The numbers that follow are not calculations or measurements: all are machine-learned estimates of what the specified method would give. Some random noise has been added.

The short answer is that the ML-estimated HSE06 pair binding energy (neutral defects, energy cost of separating the pair) for S on O's site next to Zn on N's site in Si2N2O (Cmc21) is 0.9 eV.
If you need the E_bind (neutral pair from neutral constituents, positive = bound) for Ti on Zn's site next to interstitial Sc in zinc-blende ZnS (F-43m), ML-estimated HSE06 gives 1.07 eV.
The ML-estimated HSE06 data give the binding energy (positive if they attract) (between neutral defects) for a P dopant on a Mo site paired with a vanadium interstitial defect in 2H-MoS₂ (P6₃/mmc, #194) as about 3.3 eV.
Applied to Zn replacing Sr next to Cr replacing Ti in tetragonal SrTiO₃ (I4/mcm), ML-estimated HSE06 gives the complex binding energy (neutral defects, > 0 is attractive) as 0.49 eV.
